Learned estimates of DFT results for materials that may not exist (not simulated directly):

ML-r²SCAN+U shifted to the HSE06 gap run on Li4EuCr2PbO10 [C2, no. 5] finished: maximum theoretical PV efficiency for a 0.5-micrometer-thick absorber (direct absorption only) = 20.8 %
ML-r²SCAN shifted to the HSE06 gap run on RbMg2InF8 [Cmmm, no. 65] finished: maximum theoretical PV efficiency for a 0.5-micrometer-thick absorber (direct absorption only) = 0.0 %
ML-r²SCAN shifted to the HSE06 gap run on Na2SrGeSeS3 [P-1, no. 2] finished: maximum theoretical PV efficiency for a 0.5-micrometer-thick absorber (direct absorption only) = 0.6 %
ML-r²SCAN shifted to the HSE06 gap run on Sr3Ga2ZrO8 [P-3m1, no. 164] finished: maximum theoretical PV efficiency for a 0.5-micrometer-thick absorber (direct absorption only) = 0.1 %
ML-r²SCAN shifted to the HSE06 gap run on Tl3PdF6 [P21/c] finished: maximum theoretical PV efficiency for a 0.5-micrometer-thick absorber (direct absorption only) = 11.3 %
ML-r²SCAN+rVV10 shifted to the HSE06 gap run on KNa3Al4Te6 [C2/m] finished: maximum theoretical PV efficiency for a 0.5-micrometer-thick absorber (direct absorption only) = 9.2 %
ML-r²SCAN+rVV10 shifted to the HSE06 gap run on Cs2AgTe2 [Immm, no. 71] finished: maximum theoretical PV efficiency for a 0.5-micrometer-thick absorber (direct absorption only) = 19.8 %
ML-r²SCAN shifted to the HSE06 gap run on Ca2LiBiS4 [Fmm2, no. 42] finished: maximum theoretical PV efficiency for a 0.5-micrometer-thick absorber (direct absorption only) = 24.3 %
ML-r²SCAN+rVV10 shifted to the HSE06 gap run on BiHIF [R-3m, no. 166] finished: maximum theoretical PV efficiency for a 0.5-micrometer-thick absorber (direct absorption only) = 2.8 %
ML-r²SCAN shifted to the HSE06 gap run on Lu3VIn3O12 [Pm, no. 6] finished: maximum theoretical PV efficiency for a 0.5-micrometer-thick absorber (direct absorption only) = 17.2 %
ML-r²SCAN shifted to the HSE06 gap with spin–orbit coupling run on SrCaMgBr6 [R-3c, no. 167] finished: maximum theoretical PV efficiency for a 0.5-micrometer-thick absorber (direct absorption only) = 0.0 %
ML-r²SCAN+rVV10 shifted to the HSE06 gap run on FrAsO3 [R-3] finished: maximum theoretical PV efficiency for a 0.5-micrometer-thick absorber (direct absorption only) = 0.0 %
ML-r²SCAN shifted to the HSE06 gap run on Bi2AlTaO7 [Imma, no. 74] finished: maximum theoretical PV efficiency for a 0.5-micrometer-thick absorber (direct absorption only) = 0.6 %
ML-r²SCAN+U shifted to the HSE06 gap run on CuTcO2(OH) [Cmc21, no. 36] finished: maximum theoretical PV efficiency for a 0.5-micrometer-thick absorber (direct absorption only) = 14.9 %
ML-r²SCAN+rVV10 shifted to the HSE06 gap run on RaCdGa2HgBr8 [P-1] finished: maximum theoretical PV efficiency for a 0.5-micrometer-thick absorber (direct absorption only) = 1.9 %
ML-r²SCAN+rVV10 shifted to the HSE06 gap run on ZnGa2Te4 (zinc gallium telluride) [P-42m, no. 111] finished: maximum theoretical PV efficiency for a 0.5-micrometer-thick absorber (direct absorption only) = 26.0 %
ML-r²SCAN+U+rVV10 shifted to the HSE06 gap run on Cr3SBr7 [Pm-3m] finished: maximum theoretical PV efficiency for a 0.5-micrometer-thick absorber (direct absorption only) = 11.3 %
ML-r²SCAN shifted to the HSE06 gap run on As2NaCrO6 [Fm-3m, no. 225] finished: maximum theoretical PV efficiency for a 0.5-micrometer-thick absorber (direct absorption only) = 0.1 %
ML-r²SCAN+rVV10 shifted to the HSE06 gap run on Hf3Br2N3Cl [Cm] finished: maximum theoretical PV efficiency for a 0.5-micrometer-thick absorber (direct absorption only) = 0.4 %
ML-r²SCAN+rVV10 shifted to the HSE06 gap run on H3PaSn2S6 [C2/m, no. 12] finished: maximum theoretical PV efficiency for a 0.5-micrometer-thick absorber (direct absorption only) = 16.4 %
ML-r²SCAN+rVV10 shifted to the HSE06 gap run on Na6In2HgSe2S5 [P-1, no. 2] finished: maximum theoretical PV efficiency for a 0.5-micrometer-thick absorber (direct absorption only) = 10.0 %
ML-r²SCAN shifted to the HSE06 gap run on SrZn3Sn4O12 [Im-3] finished: maximum theoretical PV efficiency for a 0.5-micrometer-thick absorber (direct absorption only) = 1.2 %
ML-r²SCAN shifted to the HSE06 gap run on Ba2LiIO6 [Cm] finished: maximum theoretical PV efficiency for a 0.5-micrometer-thick absorber (direct absorption only) = 0.0 %
ML-r²SCAN+U shifted to the HSE06 gap run on WAs2O7 [R3m, no. 160] finished: maximum theoretical PV efficiency for a 0.5-micrometer-thick absorber (direct absorption only) = 0.3 %
ML-r²SCAN shifted to the HSE06 gap run on Sr3MnSi2 [P21/c, no. 14] finished: maximum theoretical PV efficiency for a 0.5-micrometer-thick absorber (direct absorption only) = 20.4 %
ML-r²SCAN shifted to the HSE06 gap run on Ag2NpO2(AsO4)2 [C2/m, no. 12] finished: maximum theoretical PV efficiency for a 0.5-micrometer-thick absorber (direct absorption only) = 8.5 %
ML-r²SCAN shifted to the HSE06 gap run on TlHoV2O8 [R-3] finished: maximum theoretical PV efficiency for a 0.5-micrometer-thick absorber (direct absorption only) = 0.1 %
ML-r²SCAN+rVV10 shifted to the HSE06 gap run on FrCs2NbS4 [I-42m] finished: maximum theoretical PV efficiency for a 0.5-micrometer-thick absorber (direct absorption only) = 1.5 %
ML-r²SCAN+rVV10 shifted to the HSE06 gap run on C32H36Al2Cl2CrN2O2 [P-1] finished: maximum theoretical PV efficiency for a 0.5-micrometer-thick absorber (direct absorption only) = 1.4 %
ML-r²SCAN+rVV10 shifted to the HSE06 gap run on C11H15N3Cl3S [P-1, no. 2] finished: maximum theoretical PV efficiency for a 0.5-micrometer-thick absorber (direct absorption only) = 1.1 %
ML-r²SCAN shifted to the HSE06 gap with spin–orbit coupling run on KBiO2 [R-3m, no. 166] finished: maximum theoretical PV efficiency for a 0.5-micrometer-thick absorber (direct absorption only) = 8.5 %
ML-r²SCAN shifted to the HSE06 gap run on Mg7Cu17O24 [Pm, no. 6] finished: maximum theoretical PV efficiency for a 0.5-micrometer-thick absorber (direct absorption only) = 4.5 %